Properties predicted by machine learning for real and hypothetical materials.

* (0001)-oriented LiCdBr3 surface (space group R-3, No. 148): ML-DFT (r2SCAN) ionization potential 7.57 eV
* Li2NbVS4 (space group P-6m2), (10-10) surface: ML-r2SCAN+rVV10 ionization potential 4.20 eV
* (11-1)-oriented KRb2LuTe3 surface (space group C2/m, No. 12): ML-DFT (r2SCAN) ionization potential 4.11 eV
* RaSr2O3 (space group P-3m1), (10-12) surface: ML-DFT (r2SCAN) ionization potential 3.44 eV
* BaTe3O8 (space group P42/m), (110) surface: ML-r2SCAN+rVV10 ionization potential 4.85 eV
* LaSI (space group Pmmn), (001) surface: ML-r2SCAN+rVV10 ionization potential 6.98 eV
* HfV2Cu10Te10Se2 (space group P21), (10-2) surface: ML-DFT (r2SCAN) ionization potential 4.79 eV
* (112)-oriented RbV4O10Cl surface (space group Cm, No. 8): ML-DFT (r2SCAN) ionization potential 7.63 eV
* Tl2Ge4Sb3Se15 (space group P-1), (100) surface: ML-DFT (r2SCAN) ionization potential 5.47 eV
* (10-10)-oriented Ni3WO6 surface (space group P6_3, No. 173): ML-r2SCAN+rVV10 ionization potential 6.04 eV
* BiAuS2 (space group P2/m), (001) surface: ML-r2SCAN+rVV10 ionization potential 5.90 eV
* (110)-oriented SrMn3Sc8O16 surface (space group P-4m2, No. 115): ML-DFT (r2SCAN) ionization potential 3.82 eV
* (100)-oriented Pb2SnTeO6 surface (space group Pa-3, No. 205): ML-DFT (r2SCAN) ionization potential 5.69 eV
* (201)-oriented La2AmSc3O9 surface (space group P2_13, No. 198): ML-DFT (r2SCAN) ionization potential 3.64 eV
* (001)-oriented BaGeO3 surface (space group C2/m, No. 12): ML-r2SCAN+rVV10 ionization potential 5.23 eV
* (010)-oriented C6O2N4F6 surface (space group P2_1/c, No. 14): ML-r2SCAN+rVV10 ionization potential 7.79 eV
* (100)-oriented CaIn2Te2S2 surface (space group C2/m, No. 12): ML-r2SCAN+rVV10 ionization potential 5.81 eV
* Cd3Te2S (space group P3m1), (11-20) surface: ML-r2SCAN+rVV10 ionization potential 5.63 eV
* (11-23)-oriented YMg3As3 surface (space group R-3, No. 148): ML-DFT (r2SCAN) ionization potential 4.39 eV
* (11-20)-oriented Be4SeS3 surface (space group R3m, No. 160): ML-DFT (r2SCAN) ionization potential 6.33 eV
* (010)-oriented BTiTaO6 surface (space group Pna2_1, No. 33): ML-DFT (r2SCAN) ionization potential 8.08 eV
* (001)-oriented Ra2Ho2B4O11 surface (space group C2/c, No. 15): ML-r2SCAN+rVV10 (remark: 4f levels left out) ionization potential 5.11 eV
* (010)-oriented NaCdAs surface (space group Cmce, No. 64): ML-DFT (r2SCAN) ionization potential 3.51 eV
* (001)-oriented VOCl surface (space group Pmmn, No. 59): ML-r2SCAN+rVV10 ionization potential 6.18 eV